| Formula | Method | Remark | n-type Schottky barrier [eV] |
|---|---|---|---|
| Au3In/F-terminated diamond(001) interface | ML-r2SCAN with HSE06 band edges | this method failed a lab check | 1.44 |
| MnCoSi on N-terminated diamond(111) | ML-r2SCAN with HSE06 band edges | this method failed a lab check | 1.17 |
| ReSi/GaSb(001) interface | ML-r2SCAN with HSE06 band edges | this method failed a lab check | 0.41 |
| PdSn4 on GaN(000-1) | ML-r2SCAN with HSE06 band edges | this method failed a lab check | 1.27 |
| YSe/N-terminated diamond(110) interface | ML-r2SCAN with HSE06 band edges | this method failed a lab check | 2.43 |
| Ni4B3/ZnO(000-1) interface | ML-r2SCAN with HSE06 band edges | this method failed a lab check | -0.19 |
| PdSb/CdTe(001) interface | ML-r2SCAN with HSE06 band edges | this method failed a lab check | 0.49 |
| HfB2 on ZnO(0001) | ML-r2SCAN with HSE06 band edges | this method failed a lab check | -0.59 |